Estimated by a model fitted to DFT

Calculations on the V_Sc-C_i associate in cubic O3Sc2 (No. 206) with estimated HSE06 yield an E_bind (energy cost of separating the pair) for neutral pair from neutral constituents of 7.74 eV. With ML-HSE06, we obtain for the Ca_Hf-Si_Hf associate in ordered Hf0.5Zr0.5O2 (No. 7) (an ordered alloy) an E_bind (energy cost of separating the pair) for Ca_Hf^2- + Si_Hf^0 -> (Ca_Hf-Si_Hf)^2- of 0.54 eV. With estimated HSE06, we obtain for the O_N-Be_i associate in wurtzite GaN (No. 186) an E_bind (energy cost of separating the pair) for Fermi level in the middle of the gap of -1.23 eV. With ML-estimated HSE06, we obtain for Ge on Al's site next to S on O's site in alpha-Al2O3 (R-3c) an E_bind (energy cost of separating the pair) for Ge_Al^1+ + S_O^0 -> (Ge_Al-S_O)^1+ of 0.55 eV. Calculations on the Al_C-I_Si associate in 4H-CSi (No. 186) with estimated HSE06 yield an E_bind (energy cost of separating the pair) for Fermi level at the conduction band minimum of 0.68 eV. Calculations on the Ag_Zr-Be_i associate in m-O2Zr with ML-estimated HSE06 yield an E_bind (energy cost of separating the pair) for Ag_Zr^3- + Be_i^0 -> (Ag_Zr-Be_i)^3- of 0.75 eV. With ML-predicted HSE06, we obtain for Na on Si's site next to interstitial Na in α-quartz SiO2 (P3221) an E_bind (energy cost of separating the pair) for Fermi level at the valence band maximum of -0.04 eV. Calculations on the La_Zr-Zn_Zr associate in zircon (O4SiZr) with ML-estimated HSE06 yield an E_bind (energy cost of separating the pair) for La_Zr^1- + Zn_Zr^0 -> (La_Zr-Zn_Zr)^1- of 0.61 eV.